Machine-learning estimates (not simulated directly).

ML-r²SCAN run on Pd2Ir2Ni10Co3 (P-4m2, #115) finished: elastic constant C11 = 347 GPa